Estimates for ideal, clean interfaces

According to ML-estimated r2SCAN+rVV10, ZrOS(110) with a HfH2(112) overlayer (remark: this method failed a lab check: work of separation) has a work of separation of 1.98 J/m².

At the ML-estimated r2SCAN+rVV10 level, Pnma La2TiO5(100) on F-43m YPtSb(110) shows a work of separation of 1.27 J/m².

At the ML-estimated r2SCAN+rVV10 level, Mg3Sb2(10-11) with an IrO2(101) overlayer (remark: this method failed a lab check: work of separation) shows a work of separation of 2.4 J/m².

According to ML-estimated r2SCAN+rVV10, NiS(10-11) with a Mo2N(101) overlayer has a work of separation of 3.92 J/m².

At the ML-estimated r2SCAN+rVV10 level, P-6m2 TaN(11-20) on P63/mmc MgMoN2(0001) (remark: this method failed a lab check: work of separation) shows a work of separation of 3.3 J/m².

According to ML-estimated r2SCAN+rVV10, R-3m NaInS2(10-11) on R-3m MgCN2(11-20) has a work of separation of 0.43 J/m².

According to ML-estimated r2SCAN+rVV10, P42/mnm Ti2N(111) on C2/m Zn2V2O7(021) (remark: this method failed a lab check: work of separation) has a work of separation of 3.56 J/m².

According to ML-estimated r2SCAN+rVV10, Ru4Si3(001) with a ZrH2(112) overlayer has a work of separation of 2.83 J/m².

According to ML-estimated r2SCAN+rVV10, cubic LaAlO3(100) with a TiGa3(112) overlayer (remark: this method failed a lab check: work of separation) has a work of separation of 1.69 J/m².

At the ML-estimated r2SCAN+rVV10 level, Zr(0001) with a Hf2Si(101) overlayer shows a work of separation of 3.61 J/m².

According to ML-estimated r2SCAN+rVV10, Ba3In2O6(001) with a RbErS2(0001) overlayer has a work of separation of 0.28 J/m².

According to ML-estimated r2SCAN+rVV10, Fm-3m ZrO2(110) on Fm-3m Li2S(110) has a work of separation of 1.01 J/m².

At the ML-estimated r2SCAN+rVV10 level, AlTaO4(001) with an Os(10-10) overlayer (remark: this method failed a lab check: work of separation) shows a work of separation of 1.75 J/m².

At the ML-estimated r2SCAN+rVV10 level, Imm2 Cu2GeTe3(010) on P63/mcm Zr5Al3C(10-11) shows a work of separation of 2.24 J/m².

According to ML-estimated r2SCAN+rVV10, BaTe2(112) with a SrTl(110) overlayer (remark: this method failed a lab check: work of separation) has a work of separation of 1.37 J/m².

According to ML-estimated r2SCAN+rVV10, MgAg(110) with a PdSb2(111) overlayer has a work of separation of 1.92 J/m².

According to ML-estimated r2SCAN+rVV10, tetragonal YSi2(103) with a CoSn2(110) overlayer has a work of separation of 1.75 J/m².

At the ML-estimated r2SCAN+rVV10 level, LaMg2(100) with a NdZn(111) overlayer shows a work of separation of 2.09 J/m².

According to ML-estimated r2SCAN+rVV10, Cmcm ScSi(010) on R-3m CsICl2(01-12) (remark: this method failed a lab check: work of separation) has a work of separation of 1.79 J/m².

According to ML-estimated r2SCAN+rVV10, CaCd2Sb2(0001) with an In(001) overlayer (remark: this method failed a lab check: work of separation) has a work of separation of 0.74 J/m².

At the ML-estimated r2SCAN+rVV10 level, Ta5Ge3(110) with a PdCu3(110) overlayer shows a work of separation of 4.41 J/m².

At the ML-estimated r2SCAN+rVV10 level, NiSb(10-10) with a Ta3B2(110) overlayer shows a work of separation of 2.67 J/m².

According to ML-estimated r2SCAN+rVV10, I4/mcm Mo5Si3(110) on Fm-3m Al(110) has a work of separation of 3.25 J/m².

According to ML-estimated r2SCAN+rVV10, CsCuO(100) with an YN(100) overlayer has a work of separation of 0.8 J/m².

According to ML-estimated r2SCAN+rVV10, Pnma BaH2(001) on I4/mmm Ca4As2O(101) has a work of separation of 0.87 J/m².

According to ML-estimated r2SCAN+rVV10, Ti2O(0001) with a hexagonal Co(10-11) overlayer has a work of separation of 5.49 J/m².

At the ML-estimated r2SCAN+rVV10 level, NbRuSb(100) with a Ba3TiS5(001) overlayer shows a work of separation of 1.12 J/m².

At the ML-estimated r2SCAN+rVV10 level, BaZrO3(110) with a V3Sb(110) overlayer (remark: this method failed a lab check: work of separation) shows a work of separation of 2.36 J/m².

According to ML-estimated r2SCAN+rVV10, C2/m TiO(001) on P-6m2 ZrTe(10-10) has a work of separation of 1.19 J/m².

According to ML-estimated r2SCAN+rVV10, K(110) with a ScSb(100) overlayer has a work of separation of 0.71 J/m².

At the ML-estimated r2SCAN+rVV10 level, I4/mcm Mo5Ge3(101) on I4/mmm TiGa3(112) shows a work of separation of 3.31 J/m².

At the ML-estimated r2SCAN+rVV10 level, Na2HgO2(001) with a tetragonal HfO2(001) overlayer shows a work of separation of 0.38 J/m².